Estimates, from a fitted model

Columns: ML-estimated bulk modulus K [GPa]; ML-estimated heat of formation [eV per atom]; ML-estimated thermal expansion coefficient [10⁻⁶/K]; ML-estimated Debye temperature Θ_D [K]
Zn5Te10Sb2: 28 -0.33 13.1 180
Bi8S3: 44 -0.16 16.2 147
Cs2PdS2: 33 -1.07 24.7 174
Fe2.04Se2.5Te0.5: 34 -0.33 21.3 212
lithium metathiogermanate: 37 -1.04 12.1 335
Ca0.081Mg0.069Al1.9Fe2.725Cu0.2Si3O12: 180 -2.75 5.1 711
AlSe2: 23 -0.86 15.2 206
Ba4Sr2La2O9: 80 -3.17 13.4 305